Formula & Symmetry & Method & Estimated band gap [eV] \\
\hline
orthorhombic RaAu₂O₄ & Pnna & ML-B3LYP & 3.2 \\
hexagonal Zr₁₅Al₄N₁₂ & P6₃/m & ML-r²SCAN & 0.0 \\
monoclinic Zn₁₄ScAl₃O₂₀ & P2₁/m & ML-r²SCAN & 1.8 \\
H17C14N3O5 & P21 & ML-r²SCAN+rVV10 & 2.6 \\
Ta2WCr & Immm & ML-r²SCAN & 0.0 \\
monoclinic Mn₂Ga₄O₇ & C2/m & ML-r²SCAN+U+rVV10 & 1.5 \\
tetragonal NbNiAu & I4mm & ML-r²SCAN & 0.0 \\
monoclinic La₂Ni₆Ta & C2/m & ML-r²SCAN & 0.0 \\